Surrogate-model predictions

{"formula": "CuPd(110) on rhombohedral trifluoride-type AlF3(01−12)", "xc": "estimated r2SCAN+rVV10", "remark": "this method failed a lab check: a work of adhesion's change between two substrates", "work of separation [J/m2]": 0.36}
{"formula": "LiPd(0001) (P-6m2)/YB6(110) (Pm-3m)", "xc": "estimated r2SCAN+rVV10", "work of separation [J/m2]": 2.64}
{"formula": "Co3O4(111) (Fd-3m)/K3P(0001) (P6_3/mmc)", "xc": "estimated r2SCAN+rVV10", "work of separation [J/m2]": 1.86}
{"formula": "BaNiO3(11-20) (P6_3/mmc)/ZnSe(110) (F-43m)", "xc": "estimated r2SCAN+rVV10", "work of separation [J/m2]": 0.54}
{"formula": "Zn(0001) on Ni2Si(101) (Co2Si structure)", "xc": "estimated r2SCAN+rVV10", "remark": "this method has passed no lab check, and failed one on pairs that react", "work of separation [J/m2]": 2.43}
{"formula": "Co2MnGa(100) (Fm-3m)/ZnSb(100) (Pbca)", "xc": "estimated r2SCAN+rVV10", "remark": "this method failed a lab check: work of separation", "work of separation [J/m2]": 2.46}
{"formula": "Zr3O(0001) (R-3c)/GaAs(110) (F-43m)", "xc": "estimated r2SCAN+rVV10", "remark": "this method failed a lab check: work of separation", "work of separation [J/m2]": 2.82}
{"formula": "P-3m1 MgBr2(0001) on Fm-3m NaCl(100)", "xc": "estimated r2SCAN+rVV10", "work of separation [J/m2]": 0.16}
{"formula": "Pm-3m ZrIr3(100) on P-3m1 Li2CeP2(10-11)", "xc": "estimated r2SCAN+rVV10", "remark": "this method failed a lab check: work of separation", "work of separation [J/m2]": 3.55}
{"formula": "Fm-3m Pt(111) on P6/mmm TaB2(0001)", "xc": "estimated r2SCAN+rVV10", "work of separation [J/m2]": 5.67}
{"formula": "LiZn(100) (Fd-3m)/PdP2O6(010) (Pmna)", "xc": "estimated r2SCAN+rVV10", "remark": "this method failed a lab check: work of separation", "work of separation [J/m2]": 1.37}
{"formula": "Pd7Se2(001) (P2_1/c)/PdGa(100) (P2_13)", "xc": "estimated r2SCAN+rVV10", "work of separation [J/m2]": 2.6}
{"formula": "Co2B(101) (I4/mcm)/RbYS2(0001) (R-3m)", "xc": "estimated r2SCAN+rVV10", "remark": "this method failed a lab check: work of separation", "work of separation [J/m2]": 0.34}
{"formula": "ThSe(100) (Fm-3m)/Na(110) (Im-3m)", "xc": "estimated r2SCAN+rVV10", "work of separation [J/m2]": 0.42}
{"formula": "SrTiO3(110) (Pm-3m)/ZnF2(100) (P4_2/mnm)", "xc": "estimated r2SCAN+rVV10", "work of separation [J/m2]": 1.99}
{"formula": "P4/mmm BaNb4O6(001) on P-4m2 AlGaAs2(100) [zincblende (110)]", "xc": "estimated r2SCAN+rVV10", "remark": "this method failed a lab check: work of separation", "work of separation [J/m2]": 0.7}
{"formula": "TiGe2(111) (Fddd)/Li2PdO2(011) (Immm)", "xc": "estimated r2SCAN+rVV10", "remark": "this method failed a lab check: work of separation", "work of separation [J/m2]": 0.65}
{"formula": "Fe(110) on Al-terminated 211 MAX-type Nb2AlC(0001)", "xc": "estimated r2SCAN+rVV10", "remark": "this method has passed no lab check, and failed one on pairs that react", "work of separation [J/m2]": 3.81}
{"formula": "Tc(10-11) (P6_3/mmc)/ZrSi2(010) (Cmcm)", "xc": "estimated r2SCAN+rVV10", "work of separation [J/m2]": 5.36}
{"formula": "P6422 TaSi2(10-10) on Pm-3m ScPt(110)", "xc": "estimated r2SCAN+rVV10", "work of separation [J/m2]": 3.04}
{"formula": "Pd2Si(0001) (P-62m)/Tm(0001) (P6_3/mmc)", "xc": "estimated r2SCAN+rVV10", "work of separation [J/m2]": 4}
{"formula": "NiSi(001) (Pnma)/ZnSiN2(010) (Pna2_1)", "xc": "estimated r2SCAN+rVV10", "remark": "this method failed a lab check: work of separation", "work of separation [J/m2]": 2.68}
{"formula": "TiSe(10-10) (P6_3/mmc)/AuBr(001) (P4_2/ncm)", "xc": "estimated r2SCAN+rVV10", "remark": "this method failed a lab check: work of separation", "work of separation [J/m2]": 0.22}
{"formula": "ScS(100) (Fm-3m)/SrNb2O6(010) (P2_1/c)", "xc": "estimated r2SCAN+rVV10", "remark": "this method failed a lab check: work of separation", "work of separation [J/m2]": 1.16}
{"formula": "I4/mmm TiAl3(001) on Pm-3m TbZn(110)", "xc": "estimated r2SCAN+rVV10", "work of separation [J/m2]": 2.72}
{"formula": "CaMg2As2(0001) (P-3m1)/ZnS(10-10) (P6_3mc) [4H polytype]", "xc": "estimated r2SCAN+rVV10", "work of separation [J/m2]": 0.75}
{"formula": "P63/mmc ZrNi3(0001) on R-3m B6O(10-11)", "xc": "estimated r2SCAN+rVV10", "remark": "this method failed a lab check: work of separation", "work of separation [J/m2]": 3.92}
{"formula": "Pm-3m SmRh(100) on I4/mmm In(101)", "xc": "estimated r2SCAN+rVV10", "work of separation [J/m2]": 2.91}
{"formula": "SiC(110) (F-43m)/Si3Ge(112) (P-4m2) [diamond structure (110)]", "xc": "estimated r2SCAN+rVV10", "work of separation [J/m2]": 3.01}
{"formula": "CaZnF4(001) (I4_1/a)/YTaO4(001) (P2/c)", "xc": "estimated r2SCAN+rVV10", "work of separation [J/m2]": 2.1}
{"formula": "Cu2GeTe3(121) (Imm2)/BaMg2Sb2(0001) (P-3m1)", "xc": "estimated r2SCAN+rVV10", "remark": "this method failed a lab check: work of separation", "work of separation [J/m2]": 0.61}
{"formula": "Ti6O(10-10) (P-31c)/FeBO3(10-11) (R-3c)", "xc": "estimated r2SCAN+rVV10", "remark": "this method failed a lab check: work of separation", "work of separation [J/m2]": 3.24}